Compound & Space group & Case & Method & Remark & Result \\
\hline
BaZr0.25Ti0.75O3/SrHfO3 on BaSnO3(001) & - & - & an ML model of a dielectric-dependent hybrid + SOC & this method failed a lab check & conduction band offset ΔEc (positive if lower in BaZr0.25Ti0.75O3) 2.49 eV \\
P63/mmc Li3P(10-10) on Fm-3m Tl2PtCl6(111) & - & - & ML-r²SCAN+rVV10 with HSE06 band edges & - & valence band offset ΔEv (positive if lower in Tl2PtCl6) 1.81 eV \\
Tl2Cr3Ni3Sb3Se10 & P21/m & - & ML-HSE06 & - & estimated bandgap energy 0.12 eV \\
Ca4La3Zn2BO12 & I-42m & - & ML-r2SCAN & - & high-frequency dielectric constant 4.05 \\
GeS2 & I41/acd & N on S's site & ML-r²SCAN+rVV10 with HSE06 band edges & further charges may be stable & (0/-1) level relative to the valence band maximum 1.28 eV \\
film of Pt3Sn(111) on YLF(112) & - & - & ML-r²SCAN+rVV10 with HSE06 band edges & - & n-type Schottky barrier height 4.71 eV \\
Na2ZrPo2Se & Cc & - & ML-r²SCAN+rVV10 & - & mh 0.52 m0 \\
Y8Ni8RuSc7 & F-43m & (110) facet & ML-r2SCAN & - & surface formation energy 1.31 J/m² \\
La2ZnCoO6 & P21/c & - & ML-r²SCAN+U & without LO-TO splitting & highest phonon wavenumber at q = 0 (without LO–TO splitting) 648 1/cm \\
nickel monosilicide contact to O-terminated diamond(111) & - & - & ML-r²SCAN with HSE06 band edges & this method failed a lab check & n-type Schottky barrier height 2.96 eV \\
crystalline IrW gate on a-HfO2 & - & - & ML-r2SCAN & a learned potential made the glass & work of adhesion Wad for rigid separation 2.91 J/m² \\
RbCeMgBr6 & P-31c & - & ML-r²SCAN+U+rVV10 and HSE06 & - & static k value 6.33 \\
Te0.69Y0.12Nb0.1Bi0.09O1.945 glass & - & - & ML-r2SCAN & a learned potential made the glass & zero-frequency dielectric constant 21.5 \\
solid solution of hafnium in silver at a temperature of 550 K & - & - & ML-r2SCAN & - & segregation free energy at grain boundaries (ΔF_seg) -0.10 eV \\
Ba2GeTe2S2 & P42/mnm & (221) facet & ML-RPBE & - & O adsorption energy (RPBE) 1.04 eV \\
Ag2Ga2Te3S & C2 & substitutional Si on the Ga site (Si_Ga) & an ML model of the study of a defect (r²SCAN+rVV10, against HSE06's band edges) & further charges may be stable & formation energy of the defect with the Fermi level at mid-gap, under growth conditions that favour it 0.79 eV \\